Within ML-r²SCAN+rVV10 with HSE06 band edges, the rhombohedral InSe(0001)/PbZrO3(100) heterojunction, lattice match 2 is found to have a valence offset (film less substrate) of -0.10 eV.

Within ML-r²SCAN+rVV10 with HSE06 band edges, the SrTiO3(100)/RhF3(10-14) heterojunction is found to have a valence offset (film less substrate) of 0.13 eV.

Within ML-r²SCAN+rVV10 with HSE06 band edges, the cubic ZnS(110)/AgInTe2(110) heterojunction is found to have a valence offset (film less substrate) of -1.24 eV.

the InI(010)/Sb2S3(101) heterojunction, lattice match 2 was studied in ML-r²SCAN+rVV10 with HSE06 band edges, where its valence offset (film less substrate) equals 1.33 eV.

the BaO(100)/NaInS2(10-14) heterojunction was studied in ML-r²SCAN+rVV10 with HSE06 band edges, where its valence offset (film less substrate) equals -0.14 eV.

P42/mnm NiF2(100) on P63/mmc WS2(0001) was studied in ML-r²SCAN+rVV10 with HSE06 band edges, where its valence offset (film less substrate) equals -3.83 eV.

Within ML-r²SCAN+rVV10 with HSE06 band edges, the SiO2(101) [P4_12_12]/Ba2TiSi2O8(100) heterojunction is found to have a valence offset (film less substrate) of -0.73 eV.

Within ML-r²SCAN+rVV10 with HSE06 band edges, the CaMg2N2(0001)/CdZnTe2(112) [zincblende (110)] heterojunction is found to have a valence offset (film less substrate) of 0.21 eV.

the Cu2O(110)/Ba3V2O8(01-12) heterojunction was studied in ML-r²SCAN+rVV10 with HSE06 band edges, where its valence offset (film less substrate) equals 3.11 eV.

Within ML-r²SCAN+rVV10 with HSE06 band edges, the InP(110)/SrMg2Sb2(0001) heterojunction, lattice match 2 is found to have a valence offset (film less substrate) of -0.51 eV.

Within ML-r²SCAN+rVV10 with HSE06 band edges, the CuInSe2(110)/InAs(100) heterojunction is found to have a valence offset (film less substrate) of -0.22 eV.

the Ca4P2O(101)/Si(110) heterojunction, lattice match 2 was studied in ML-r²SCAN+rVV10 with HSE06 band edges, where its valence offset (film less substrate) equals -0.59 eV.